Machine-learning estimates (not calculations)

Calculations on TlCrCu4O7 in C2/m with ML-r2SCAN+U yield a shear elastic modulus of 46 GPa.
Calculations on Cu2WO4 in I-42d with ML-r2SCAN+U (remark: without LO-TO splitting) yield a highest optical phonon frequency at Γ of 911 cm-1.